Predictions of a model fitted to DFT for known or invented materials (not calculations):

[ML-r²SCAN] Zr₂PdSc₃ (P6₃/mmc, #194): ωp = 2.52 eV
[ML-r²SCAN] Y₂Cu₃Al₅ (P4mm, #99): intraband plasma energy at the r2SCAN level = 5.06 eV
[ML-r²SCAN] La₈Ga₂CuSi₃Pd₁₄ (P4mm, #99): ωp = 2.95 eV
[ML-r²SCAN] V₄Sn₄Mo₁₂AsP₃C₈ (I4/mmm, #139): ωp = 3.29 eV
[ML-r²SCAN] Er₃Cu₂Ga₃ (P2₁/c, #14): ωp = 3.08 eV
[ML-r²SCAN] TaMnRuIr (F-43m): ωp = 2.61 eV
[ML-r²SCAN] La₄ZrScSb₆Pd₄Pt₄ (Cmmm, #65): ωp = 2.42 eV
[ML-r²SCAN] Si₂Be (I4/mmm, #139): ωp = 6.94 eV